ML estimates for known or invented materials:

With ML-DFT-r2SCAN, we obtain for Ca4Ge2O7F2 in P21/c, #14 (at 300 K) a phonon thermal conductivity for a grain size of 100 nm of 1.52 W/(m K).
Calculations on BiSc3S6 in P21/m (at 300 K) with ML-DFT-r2SCAN yield a phonon thermal conductivity for a grain size of 100 nm of 1.31 W/(m K).